Estimates, from a fitted model

compound | ML-estimated mean atomic volume [Å³]
Ba2TlSnF11 15.20
HfNb2 19.53
TlSbAs2S7 25.0
SrLiBiO3 [Pbam] 15.26
EuMgBi2 30.5
V(SeO3)F 12.98
AgLi3GeO4 11.27
Sb4MoMg3 28.1